Approximate values from a learned model for materials that may not exist

compound; functional; remark; work of adhesion [J/m²]
Nb2O5 homobilayer; ML-r2SCAN+rVV10; this method failed a lab check; 0.435